README: all listed values are machine-learned estimates of what the stated method would give and should not be cited as calculations or measurements. Some random noise has been added.

In this work, the association energy (neutral pair from neutral constituents, positive means attraction) for the Li-N pair (Li_{i}–N_{Sb}) in GaSb (gallium antimonide) at the ML-estimated DFT-HSE06 level is 0.67 eV.
Density functional theory with ML-estimated DFT-HSE06 puts the binding energy (positive if they attract) (between neutral defects) for S on O's site next to Zr on Ga's site in β-Ga2O3 (C2/m) at -0.5 eV.
Modelling Ti (0001) deposited over magnesium impurities at 3.5e14 cm⁻² on Ga-ended 211 MAX-type Ti₂GaC (0001) (remark: not checked against measurements) with ML-estimated DFT-r2SCAN, one finds that the film-substrate work of separation (including relaxation, with the impurity remaining on the surface where it is more stable) is 2.9 J/m2.
In this work, the best-site segregation energy (interface minus semiconductor interior) for interstitial sodium located at the Si (001)/WSi₂ (MoSi2 type) boundary (remark: an idealized interface) at the ML-estimated DFT-r2SCAN level is -1.9 eV.
If you need the separation energy per unit area (after relaxation, impurity kept on the side that minimizes the energy) for Au (111) deposited over fluorine impurities at 1.2e15 cm⁻² on B-ended aluminium diboride-type NbB₂ (0001) (remark: not checked against measurements), ML-estimated DFT-r2SCAN gives about 0.0 J/m2.
Our ML-estimated DFT-HSE06 estimate of the association energy (positive if bound) for neutral pair from neutral constituents for the Ni-O pair (Ni_i–O_Si) in elemental silicon-I is 1.82 eV.
[ML-estimated DFT-HSE06] The complex binding energy (energy cost of separating the pair) for neutral defects for substitutional beryllium on the silicon site next to substitutional palladium on the germanium site in zinc-blende SiGe (modeled as an ordered alloy) is 0.5 eV.
We consider TaN (101̄0) (tungsten carbide type) covered first with 9.5 chromium atoms per square nanometre and then with W (110) (remark: this method has passed no lab check, and failed one on pairs that react), for which the ML-estimated r²SCAN+rVV10 relaxed work of separation is about 4.1 J/m2.
For bismuth on a host lattice site at an interface site in the ZrGe₂/Si (001) stack (remark: an idealized interface), the ML-estimated DFT-r2SCAN interfacial dopant segregation energy is -1.2 eV.
The ML-estimated r²SCAN+rVV10 prediction for the relaxed separation work (lower of the values for leaving the impurity on the film or on the substrate) of the interface between Rh (001) and SiC (101̄0) (4H type) containing nitrogen at an areal density of 9.7 nm^-2 (remark: this method failed its lab check) is 3.3 J/m2.
The ML-estimated DFT-HSE06 binding energy of the complex for neutral pair from neutral constituents (energy released on pairing) for the (Bi(Te)–Bi(Te)) defect complex in ZnTe is about 0.1 eV.
